Machine-learning estimates, not calculations

Task: estimate the ML-predicted r2SCAN result for nickel hopping between interstitial positions in bixbyite yttrium oxide (1+ charge state).
Answer: migration barrier 0.87 eV